Learned estimates of DFT results (not simulated directly):

Calculations on the point defect Vac(La)[0] in orthorhombic V₃Ta₆La₅O₂₄ in Pnnm, No. 58 (La-rich growth conditions) with ML-DFT-r2SCAN yield a ΔE_f of 3.82 eV.

Calculations on the point defect V(O)[0] in tetragonal ZrLi₃O₂ in I4/mmm, No. 139 (O-rich growth conditions) with ML-r²SCAN+U yield a ΔE_f of 6.55 eV.

Calculations on the point defect V(Te)[0] in tetragonal Sr₄As₂Te in I4̄2d, No. 122 (Te-rich growth conditions) with ML-r²SCAN+rVV10 yield a ΔE_f of 4.62 eV.

Calculations on a neutral N vacancy in Zr3NbN3 in Cmcm (N-rich) with ML-DFT-r2SCAN yield a ΔE_f of 3.48 eV.

With ML-DFT-r2SCAN, we obtain for the point defect V(O)[0] in orthorhombic NdLaGe₂O₇ in Imma, No. 74 (O-rich growth conditions) a ΔE_f of 4.89 eV.

With ML-DFT-r2SCAN, we obtain for the point defect V(Ca)[0] in orthorhombic CaTi₄Si₇ in I2₁2₁2₁, No. 24 (Ca-rich growth conditions) a ΔE_f of 3.23 eV.

Calculations on a neutral N vacancy in Pr2CrN3 in Immm (N-rich) with ML-DFT-r2SCAN yield a ΔE_f of 1.19 eV.

With ML-DFT-r2SCAN, we obtain for the point defect V(Ti)[0] in rhombohedral AlTi₂C in R3̄m, No. 166 (Ti-rich growth conditions) a ΔE_f of 5.02 eV.

Calculations on the point defect V(Zn)[0] in hexagonal ZnMn₂C in P6₃/mmc, No. 194 (Zn-rich growth conditions) with ML-DFT-r2SCAN yield a ΔE_f of 1.59 eV.

Calculations on the point defect V(O)[0] in monoclinic Nb₂Ti₂₂O₄₉ in Pm, No. 6 (O-rich growth conditions) with ML-r²SCAN+U yield a ΔE_f of 1.39 eV.

Calculations on the point defect V(Bi)[0] in trigonal ordered Rb₀.₅K₂.₅Bi in P3m1, No. 156 (Bi-rich growth conditions) with ML-r²SCAN+rVV10 yield a ΔE_f of 2.11 eV.

With ML-DFT-r2SCAN, we obtain for the point defect V(Pt)[0] in tetragonal Pt₃Ni in P4/mmm, No. 123 (Pt-rich growth conditions) a ΔE_f of 1.19 eV.

Calculations on the point defect V(S)[0] in triclinic In₄Bi₃S₁₀ in P1̄, No. 2 (S-rich growth conditions) with ML-DFT-r2SCAN yield a ΔE_f of 1.35 eV.

With ML-DFT-r2SCAN, we obtain for the point defect V(Si)[0] in cubic Fe₁₅Si in Pm3̄m, No. 221 (Si-rich growth conditions) a ΔE_f of 2.83 eV.

With ML-DFT-r2SCAN, we obtain for the point defect V(S)[0] in triclinic Bi₂CoS₂O₁₄Te₂ in P1̄, No. 2 (S-rich growth conditions) a ΔE_f of 8.17 eV.

With ML-DFT-r2SCAN, we obtain for the point defect V(O)[0] in orthorhombic NiSr₂O₃ in Pmmn, No. 59 (O-rich growth conditions) a ΔE_f of 4.13 eV.

Calculations on the point defect V(O)[0] in tetragonal Zn₂CdBaO₄ in I4̄2m, No. 121 (O-rich growth conditions) with ML-DFT-r2SCAN yield a ΔE_f of 3.42 eV.

With ML-DFT-r2SCAN, we obtain for a neutral Ta vacancy in Zn3CoTaN4 in P-1 (Ta-rich) a ΔE_f of 6.68 eV.

With ML-r²SCAN+rVV10, we obtain for the point defect V(Te)[0] in orthorhombic CuSi₄Ni₄Te₁₁ in Immm, No. 71 (Te-rich growth conditions) a ΔE_f of 1.87 eV.

Calculations on a neutral Ge vacancy in SnGe7 in P-43m (Ge-rich) with ML-DFT-r2SCAN yield a ΔE_f of 2.35 eV.

With ML-r²SCAN+rVV10, we obtain for the point defect V(Pd)[0] in orthorhombic Pd₇AgSr₂ in Amm2, No. 38 (Pd-rich growth conditions) a ΔE_f of 0.52 eV.

With ML-DFT-r2SCAN, we obtain for the point defect V(Sr)[0] in orthorhombic strontium orthoborate in Pnnm, No. 58 (Sr-rich growth conditions) a ΔE_f of 9.49 eV.

Calculations on the point defect V(F)[0] in monoclinic HfSmF₇ in P2₁/c, No. 14 (F-rich growth conditions) with ML-DFT-r2SCAN yield a ΔE_f of 6.52 eV.

Calculations on the point defect V(In)[0] in cubic InNi₂Mg in Fm3̄m, No. 225 (In-rich growth conditions) with ML-DFT-r2SCAN yield a ΔE_f of 2.13 eV.